Learned estimates of DFT results for real and hypothetical materials (not first-principles results):

Calculations on a Zr (0001) contact to 1L-SnSe with ML-r2SCAN+rVV10 yield an ideal work of separation (unrelaxed) of 4.22 J m-2. With ML-r2SCAN+rVV10, we obtain for monolayer WSi2N4 on CoSi2(111) an ideal work of separation (unrelaxed) of 0.34 J m-2. With ML-r2SCAN+rVV10, we obtain for monolayer GaS on Pt(111) an ideal work of separation (unrelaxed) of 0.82 J m-2. With ML-r2SCAN+rVV10, we obtain for a Ta2Se contact to 1L-PdSe2 an ideal work of separation (unrelaxed) of 0.37 J m-2. Calculations on a ZrSiTe contact to 1L-PbI2 with ML-r2SCAN+rVV10 yield an ideal work of separation (unrelaxed) of 0.19 J m-2. Calculations on an Ag (100) contact to 1L-WS2 with ML-r2SCAN+rVV10 yield an ideal work of separation (unrelaxed) of 0.68 J m-2. Calculations on a TiN (100) contact to 1L-ZrSe2 with ML-r2SCAN+rVV10 yield an ideal work of separation (unrelaxed) of 1.00 J m-2. With ML-r2SCAN+rVV10, we obtain for a Ru (0001) contact to 1L-PtS2 an ideal work of separation (unrelaxed) of 2.04 J m-2.